YCu3Ge2 (P6/mmm) | ML-r2SCAN | width of hyperbolic range: 0.00 eV
Ta12SbAs3S24 (P2221) | ML-r2SCAN | interband ε2 (2 eV): 5.6
Cr2GaSe (Aem2) | ML-r2SCAN | resistivity times mean free path along best axis: 27 ×10⁻¹⁶ Ω m²
V6Fe4NiHg2O24 (P21) | ML-r2SCAN+U shifted to the HSE06 gap | direct absorption at 589 nm: 0 per μm